A fitted model's guesses for possibly hypothetical materials (not calculations)

We ran ML-DFT (r2SCAN) on a dilute Ga dopant in Ni in Fm-3m and found that its solution energy relative to the elemental solute is -0.98 eV.